1. Sc4Ge7Ir15Pd7Au3 (001) (P2_1/m, monoclinic): ML-RPBE energy of adsorption of CH3 (GGA-RPBE) 1.00 eV
2. AgRuF7 (P21/c), (100) surface: ML-r²SCAN E_ads(N) from r2SCAN 3.07 eV
3. Mo3Al intermetallic (Pm-3n, cubic), (211) face: ML-r²SCAN E_ads(O) from r2SCAN -2.03 eV
4. yttrium gold silicide (Y2AuSi) (Amm2, orthorhombic), (010) face: an ML model of the study of adsorption in HSE06+D4 (starting from r2SCAN's structures) energy of adsorption of oxygen from D4-corrected HSE06 -2.23 eV